Estimates for ideal, clean interfaces

| formula | theory | remark | interfacial work of separation [J/m^2] |
|---|---|---|---|
| Sc(0001)/Ti-ended Ti5Si3(10−11) (Mn5Si3 type) interface | ML-r2SCAN+rVV10 | this method has passed no lab check, and failed one on pairs that react | 3.23 |
| NiAl(110)/Al-ended LiAlO2(101) (γ-LiAlO2 type) interface | ML-r2SCAN+rVV10 | this method failed a lab check: a work of adhesion's change between two substrates | 1.79 |